Approximate values: calculated results with some random noise added.

The segregation energy (from the interior of In0.5Al0.5As) that approximate r²SCAN assigns to C replacing As at the interface between In0.5Al0.5As and the In0.5Ga0.5As(001) substrate (0.72 × 10¹⁴ atoms per square centimeter) is -0.07 eV.
Approximate HSE segregation energy (from the interior of Al0.25Ga0.75As) for Si in place of Al or Ga at the interface of Al0.25Ga0.75As on GaAs(001) (1.56×10¹⁴ per cm²): 0.00 eV.
Entry for Sc in place of Ga or In at the interface of In0.25Ga0.75N on GaN(0001) (0.95×10¹⁴ per cm²) (remark: a nearly equal site gives another shift): approximate r²SCAN segregation energy (from the interior of In0.25Ga0.75N) = about -0.08 eV.
Within the approximate r²SCAN approximation, the segregation energy (from the interior of GaAs) for interstitial fluorine at the interface of GaAs grown on (001)-oriented germanium (1.55 × 10¹⁴ atoms per square centimeter) takes the value -0.26 eV.
For the Si0.5Ge0.5/Si(001) heterostructure with an interfacial Ge or Si atom replaced by B (0.84 × 10¹⁴ atoms per square centimeter) (remark: the alloy is an ordered stand-in), we find the approximate r²SCAN segregation energy (from the interior of Si0.5Ge0.5) to be about 0.0 eV.
Turning to interstitial H at the InAs/GaSb(001) interface (1.33 × 10¹⁴ atoms per square centimeter), the approximate HSE segregation energy (from the interior of InAs) amounts to about -0.06 eV.
Note on the Si0.5Ge0.5/Si(110) heterostructure with an interfacial Ge or Si atom replaced by C (1.19 × 10¹⁴ atoms per square centimeter) (remark: the alloy is an ordered stand-in): segregation energy (from the interior of Si0.5Ge0.5) with approximate HSE is about -0.12 eV.
Approximate r²SCAN segregation energy (from the interior of Si0.5Ge0.5) for Pb in place of Ge or Si at the interface of Si0.5Ge0.5 on Ge(001) (0.78×10¹⁴ per cm²) (remark: the alloy is an ordered stand-in): about 0.0 eV.
Result for zinc substituted for aluminum or gallium at the interface between Al0.5Ga0.5As and the GaAs(001) substrate (0.78 × 10¹⁴ atoms per square centimeter), approximate r²SCAN level, segregation energy (from the interior of Al0.5Ga0.5As): -0.10 eV.
The table lists the approximate r²SCAN segregation energy (from the interior of Ge) for a substitutional Zn impurity (Ge or Si site) at the Ge-on-Si(111) interface (1.95 × 10¹⁴ atoms per square centimeter) as 0.10 eV.
Result for Al in place of Ge or Si at the interface of Si0.5Ge0.5 on Si(111) (1.95×10¹⁴ per cm²) (remark: the alloy is an ordered stand-in), approximate HSE level, segregation energy (from the interior of Si0.5Ge0.5): about 0.09 eV.
For Be replacing Al, Ga or In at the interface of In0.5Al0.5P grown on (001) In0.5Ga0.5P (1.55 × 10¹⁴ atoms per square centimeter), the segregation energy (from the interior of In0.5Ga0.5P) at the approximate HSE level of theory is about 0.0 eV.
